Estimated by a model fitted to DFT

{"compound": "Pm-3m ScAl3(100) grown on Pm-3m NiAl(110)", "method": "ML-predicted r2SCAN+rVV10", "work of interfacial separation [J m-2]": 2.84}
{"compound": "P6/mmm ZrB2(10-11) on P63/mmc Li3As(0001)", "method": "ML-predicted r2SCAN+rVV10", "remark": "this method failed a lab check: work of separation", "work of interfacial separation [J m-2]": 1.42}
{"compound": "R-3m YOF(01-12) on P21/c BaO2H2(001)", "method": "ML-predicted r2SCAN+rVV10", "work of interfacial separation [J m-2]": 1.03}
{"compound": "P63/mmc TaS2(0001) grown on P6/mmm LaCu2(10-11)", "method": "ML-predicted r2SCAN+rVV10", "work of interfacial separation [J m-2]": 2.13}
{"compound": "P63/mmc Ta2AlC(0001) grown on Fm-3m Cu(110)", "method": "ML-predicted r2SCAN+rVV10", "work of interfacial separation [J m-2]": 4.24}
{"compound": "I41/amd Sn(101) grown on I-42d CuGaSe2(103)", "method": "ML-predicted r2SCAN+rVV10", "remark": "this method failed a lab check: work of separation", "work of interfacial separation [J m-2]": 0.95}
{"compound": "Fd-3m ScNi2(111) grown on F-43m AlSb(111)A", "method": "ML-predicted r2SCAN+rVV10", "remark": "this method failed a lab check: work of separation", "work of interfacial separation [J m-2]": 2.67}
{"compound": "P41212 Ti5Si4(100) grown on R-3m NaYS2(0001)", "method": "ML-predicted r2SCAN+rVV10", "remark": "this method failed a lab check: work of separation", "work of interfacial separation [J m-2]": 0.7}